Compound	Symmetry	Functional	Drude plasma frequency [eV]
AuMo4Nb5	P4/mmm	ML-r2SCAN	4.7
Ti10B4PN	Pmmn	ML-r2SCAN	2.1